Sn2Hg3Ra (#183), (10-10) surface / ML-r²SCAN / WF 3.22 eV
chromium metaphosphate (#14), at a temperature of 300 K / ML-r²SCAN / isotopically pure κph 1.91 W/m·K
Cs2Rb3Bi2OsO9 (C2/c) / ML-r²SCAN / hole effective mass 8.8 m0
CuLaSrN2 (#63) / ML-HSE / predicted VBM–CBM gap 1.03 eV
Zn–Hf–O glass (22 at.% Zn, 18.7 at.% Hf and 59.3 at.% O) / ML-r²SCAN+rVV10 (remark: a learned potential made the glass) / density ρ 7.76 g/cm^3
HfCo4Al8 (I4/mmm) / ML-r²SCAN / plasma energy ħω_p 3.40 eV
Hf–Ta–O glass (29.9 at.% Hf, 3 at.% Ta and 67.2 at.% O) / ML-r²SCAN+rVV10 (remark: a learned potential made the glass) / density ρ 9.42 g/cm^3
NaMoO8P2 (#19) / ML-r²SCAN+U / modulus of rigidity (G) 29.8 GPa